Neural-network predictions for known or invented materials (not calculations).

Within an ML model of a dielectric-dependent hybrid + SOC, the Ba$_{0.5}$Sr$_{0.5}$TiO$_{3}$/Sr$_{0.5}$Ca$_{0.5}$Sn$_{0.25}$Ti$_{0.75}$O$_{3}$ interface grown on KNbO$_{3}$(001) (remark: this method failed a lab check) is found to have a VBO (Ba$_{0.5}$Sr$_{0.5}$TiO$_{3}$ relative to Sr$_{0.5}$Ca$_{0.5}$Sn$_{0.25}$Ti$_{0.75}$O$_{3}$) of 0.4 eV.
Within an ML model of the study of a defect (r²SCAN, against HSE06's band edges), Mg on In's site in InTa3N6 in P-31m (remark: further charges may be stable) is found to have an energy of formation of the defect with the Fermi energy at the gap centre, in the growth limit that favours it of 0.8 eV.
YSc2P2S in Immm was studied in ML-r2SCAN, where its compression modulus equals 101 GPa.
Within ML-r2SCAN, the (100) surface of La5PtGe2 in Pbam is found to have a surface energy per unit area of 0.8 J m⁻².
a CeZrSb(103) slab in I4/mmm was studied in ML-r2SCAN, where its work function equals 3.3 eV.
Within ML-r²SCAN+rVV10 with HSE06 band edges, a film of cubic Li$_{2}$Se(111) on tetragonal Sr$_{4}$P$_{2}$O(001) is found to have a VBO (Li$_{2}$Se relative to Sr$_{4}$P$_{2}$O) of -1.3 eV.
an Y$_{6}$Ti$_{8}$CBr$_{6}$O$_{6}$(110) slab in I$\bar{4}$ was studied in ML-r2SCAN, where its work function equals 2.9 eV.
a film of orthorhombic RbO(011) on cubic C(110), fit 2 was studied in ML-r²SCAN+rVV10 with HSE06 band edges, where its VBO (RbO relative to C) equals 1.2 eV.
a Sc$_{5}$Al$_{2}$Te$_{2}$(100) slab in Cmce was studied in ML-r2SCAN, where its work function equals 3.7 eV.
Within ML-r²SCAN+rVV10 with HSE06 band edges, the Br vacancy in Rb$_{2}$LiCdBr$_{5}$ in Cmc2$_{1}$ (remark: further charges may be stable) is found to have a (0/-1) CTL above the VBM of 3.3 eV.
Within ML-r²SCAN+rVV10, ML ZrSe$_{2}$/WSi$_{2}$(110) is found to have an unrelaxed work of separation W$_{sep}$ of 1.0 J m⁻².
Mn on Bi's site in Bi2TeSe2 in R3m was studied in ML-HSE06 (remark: further charges may be stable), where its (0/-1) CTL above the VBM equals 0.1 eV.
Within ML-HSE06 + SOC, Al0.4375Ga0.5625N/In0.125Al0.3125Ga0.5625N on In0.0625Ga0.9375N(0001) (remark: this method failed a lab check) is found to have a VBO (Al$_{0.4375}$Ga$_{0.5625}$N relative to In$_{0.125}$Al$_{0.3125}$Ga$_{0.5625}$N) of -0.1 eV.
Within ML-r2SCAN, Ba$_{29}$Sr$_{21}$Ca$_{2}$Ga$_{4}$Ir$_{7}$ in Cccm is found to have an ω$_{p}$ of 1.2 eV.
the Sr$_{0.5}$Ca$_{0.5}$TiO$_{3}$/PbHfO$_{3}$ interface grown on La$_{0.5}$Y$_{0.5}$Ga$_{0.25}$Sc$_{0.75}$O$_{3}$(001) was studied in an ML model of a dielectric-dependent hybrid + SOC (remark: this method failed a lab check), where its VBO (Sr$_{0.5}$Ca$_{0.5}$TiO$_{3}$ relative to PbHfO$_{3}$) equals -0.6 eV.
trigonal SnSe$_{2}$(0001) covered by rhombohedral Al$_{2}$O$_{3}$(0001) was studied in ML-r²SCAN+rVV10 (remark: this method failed a lab check), where its interface separation energy equals 0.4 J m⁻².
A dilute solid solution of platinum in Ru (ruthenium) in P6$_{3}$/mmc was studied in ML-r2SCAN, where its impurity solution energy relative to its pure element equals 0.1 eV.
Within ML-r²SCAN+rVV10, La$_{3}$BSe$_{6}$ in R32 is found to have a formation enthalpy of -1.7 eV/atom.
Within ML-HSE06 + SOC, the In$_{0.1875}$Al$_{0.0625}$Ga$_{0.75}$N/AlGaN (Al fraction 0.125) interface grown on GaN(0001) (remark: this method failed a lab check) is found to have a CBO (Al$_{0.125}$Ga$_{0.875}$N relative to In$_{0.1875}$Al$_{0.0625}$Ga$_{0.75}$N) of 0.6 eV.
Pd(111)/TaSi$_{2}$(10$\bar{1}$1) (C40 type) was studied in ML-r²SCAN+rVV10 (remark: this method failed a lab check), where its work of interfacial separation per unit area equals 4.4 J m⁻².
Within ML-HSE06, FrGd2F7 in Cmmm is found to have a high-frequency dielectric constant of 2.3.
Within an ML model of a learned potential, GeAsSbSe glass (atomic ratio Ge:As:Sb:Se = 12:8:20:60) is found to have a volumetric mass density of 4.6 g/cc.
Ti–Hf–Y–O glass (22 at.% Ti, 9.1 at.% Hf, 2.7 at.% Y and 66.2 at.% O) was studied in ML-r²SCAN with HSE06's shift (remark: a learned potential made the glass; this method failed a lab check), where its estimated optical gap E$_{opt}$ from Tauc extrapolation equals 4.2 eV.
a W$_{5}$O$_{4}$(101) slab in I4/m was studied in ML-r2SCAN, where its work function equals 4.3 eV.